amorphous Al73La27 oxide was studied in an ML model of a learned potential, where its density equals 4.06 g/cm³. a film of cubic Mo3Ge(100) on cubic zinc selenide (110) was studied in ML-r2SCAN+rVV10 (remark: this method failed a lab check), where its work of separation equals 1.81 J/m². Within ML-r2SCAN+U, MnScAlO4 (Pnma) is found to have a shear modulus of 73 GPa. Within an ML model of a learned potential, a-Si0.51Al0.33Sr0.08Y0.08O1.565N0.1 is found to have a density of 2.90 g/cm³. Within ML-HSE, Li3Sr2CuSi2O8 (P2_12_12) is found to have an estimated band gap of 3.85 eV. HfRh4 (R-3m) was studied in ML-r²SCAN, where its bulk modulus equals 242 GPa. Ni3TiSe2S2 (Cmm2) was studied in ML-r²SCAN, where its formation energy equals -0.69 eV/atom. tetragonal BST50(110) [perovskite (100)] deposited on tetragonal mercuric iodide (001) was studied in ML-r2SCAN+rVV10 with HSE06 band edges, where its valence offset (film less substrate) equals -0.50 eV.